Machine-learning estimates, not calculations

ML-estimated HSE06 predicts that an extra, interstitial manganese atom next to an oxygen atom at an interstitial site in alpha-Al2O3 in R-3c has a binding energy for all-neutral constituents of 3.23 eV.
estimated HSE06 gives F on O's site next to Se on O's site in monoclinic HfO2 an energy released by the reaction F_O(+1) + Se_O(0) → F_O–Se_O(+1) of 0.3 eV.
ML-HSE06 gives a F atom occupying a C site paired with Pt on the Si site in 4H-SiC a binding energy (Fermi level at the conduction band's bottom) of 3 eV.